# Properties predicted by machine learning for real and hypothetical materials

According to ML-r²SCAN+rVV10, PbTm2Te (space group R-3m) has a plasma frequency ωp of 2.45 eV. According to ML-r²SCAN+rVV10, the zirconium ditelluride (0001) (P-3m1)/dimolybdenum nitride (001) (I41/amd) interface (remark: this method failed a lab check) has a W_sep of 1.36 J/m². According to ML-r²SCAN+rVV10, rhodium(001)/hafnium nitride (110) (remark: this method failed a lab check) has a W_sep of 4.65 J/m². According to ML-r²SCAN+rVV10, Ga2SnI6 (space group R3) has an effective hole mass of 1.24 m_e. At the ML-r2SCAN meta-GGA level, VAlPaZrSi2 (space group P3m1) shows a modulus of rigidity (G) of 79 GPa. At the ML-HSE06 hybrid DFT level, Sn2SeS3 (space group P43) shows a predicted band gap of 1.62 eV. At the ML-r²SCAN with HSE06 band edges level, I replacing Si in CrSi2 (space group P6222) (defect formation energy minimized over growth conditions) (remark: further charges may be stable) shows a ΔHf (EF = E_VBM + Eg/2) of 5.63 eV. According to an ML model of a dielectric-dependent hybrid with spin–orbit coupling, the junction between La0.5Y0.5Al0.5Sc0.5O3 and K0.5Ag0.5Ta0.5Nb0.5O3 grown on SrTiO3(001) (remark: this method failed a lab check) has a valence band offset ΔEv (positive if lower in the second layer) of -0.53 eV. According to ML-r²SCAN+rVV10, magnesium(0001)/tungsten trioxide (010) (remark: this method failed a lab check) has a W_sep of 2.16 J/m². At the ML-r2SCAN meta-GGA level, Y3FeNi6B6Ru3 (space group C2/m) shows a modulus of rigidity (G) of 100 GPa. At the ML-HSE06 hybrid DFT level, Hg3PI3 (space group Pm) shows a predicted band gap of 1.65 eV. According to ML-r2SCAN meta-GGA, Hf26N35 (space group C2/m) has a plasma energy ħω_p (r2SCAN) of 1.39 eV. At the ML-r2SCAN meta-GGA level, Cu2PtAl (space group I4/mcm) shows a plasma frequency ωp of 6.27 eV. At the ML-HSE06 hybrid DFT level, ScHfVO6 (space group Pbcn) shows a static dielectric constant of 45.7. At the ML-r2SCAN meta-GGA level, amorphous Sn0.41Ga0.26Si0.24Ta0.09O1.915 (remark: a learned potential made the glass) shows a static relative permittivity εr of 11.0. At the ML-HSE06 hybrid DFT level, PtCs2Te4Se12 (space group P-4b2) shows a predicted band gap of 1.37 eV. According to ML-HSE06 hybrid DFT, Al14Ba12O33 (space group I-4) has a high-frequency dielectric constant of 2.87. At the ML-r²SCAN and r²SCAN+rVV10 level, Cd3MgTe4 (space group I-42m) shows a high-frequency dielectric constant of 6.66. At the ML model of the study of adsorption in HSE06 (starting from r²SCAN's structures) level, ScN (1 0 0) (space group Fm-3m) shows an adsorption energy E_ads of CO calculated with the HSE06 hybrid functional of -0.75 eV. According to ML-r2SCAN meta-GGA, Au2MgSc3 (space group Pmc21) has an enthalpy of formation of -0.67 eV/atom. According to ML-r2SCAN meta-GGA, BaPbO2I (space group Cmcm) has an effective hole mass of 2.79 m_e. At the ML model of a dielectric-dependent hybrid with spin–orbit coupling level, KSbO3/SrSnO3 on SrTiO3(001) (remark: this method failed a lab check) shows a valence band offset ΔEv (positive if lower in the second layer) of 0.20 eV. At the ML-r²SCAN+rVV10 with HSE06 band edges level, Sr2Nb5O9(001) (P4/mmm) deposited on Ga2AsP(100) (P-4m2) [zincblende (110)] (remark: this method failed a lab check) shows an electron injection barrier of 0.88 eV. According to ML-r²SCANh, Be3(AsO4)2·2H2O (space group C2/c) has a predicted band gap of 6.10 eV. According to ML-r2SCAN meta-GGA, B4AlSi (space group Pnma) has a bulk modulus of 177 GPa. According to ML-r2SCAN meta-GGA, Au3Ag3Cu2 (space group Immm) has a predicted band gap of 0.00 eV. According to ML-HSE06 hybrid DFT, amorphous Al70Ta22Sb8 oxide (remark: a learned potential made the glass) has a predicted E_gap (incl. tail states) of 4.91 eV. According to ML-r2SCAN meta-GGA, Li6CrO6 (space group R-3) (remark: without LO-TO splitting) has a highest optical phonon frequency at Γ of 736 cm-1. At the ML-r2SCAN meta-GGA level, amorphous Al35Si33Sr16La16 oxide (remark: a learned potential made the glass) shows a formation energy E_f of -3.23 eV/atom. According to ML-r²SCAN+rVV10 with HSE06 band edges, Si replacing Ga in Ga4Sb3As (space group I-42m) (remark: further charges may be stable) has a trap level Et − Ev (+1/0) of 0.87 eV. According to ML-r²SCAN with HSE06 band edges, a H interstitial defect in Al2GaCu3Se6 (space group C2) (defect formation energy minimized over growth conditions) (remark: further charges may be stable) has a ΔHf (EF = E_VBM + Eg/2) of 1.82 eV. At the ML-r²SCAN+rVV10 level, Ti13H9BrN2 (space group P-1) shows a predicted band gap of 0.00 eV.